Machine-learning estimates, not calculations

m-HfO<sub>2</sub>, pair made of an O monovacancy and Si substituting for O (V<sub>O</sub>–Si<sub>O</sub>) by ML-HSE06 (remark: shallow levels aren't counted) → charge-state transition level (6+/4+) referenced to the VBM 2.1 eV
h-BN, pair made of P substituting for B and C substituting for N (P<sub>B</sub>–C<sub>N</sub>) by ML-predicted HSE06 (remark: shallow levels aren't counted) → charge-state transition level (0/1-) referenced to the VBM 4.41 eV